ML-r2SCAN gives W$_{3}$Sn$_{2}$Nd in Cmmm a bulk modulus of 138 GPa.